# Properties predicted by machine learning for possibly hypothetical materials (not calculations)

Within ML-DFT-HSE06, Sr2Hf9SO19 (space group Pca21) is found to have an energy of formation of -3.5 eV/atom.